Surrogate-model predictions

MAX-phase Zr₂InN(0001) on perovskite Ti₃AlC(110) / surrogate r2SCAN+rVV10 / W_sep 4.4 J/m²
fcc Ag(111) on tetragonal Bi₂O₂Se(101) / surrogate r2SCAN+rVV10 (remark: this method failed a lab check: work of separation) / W_sep 0.7 J/m²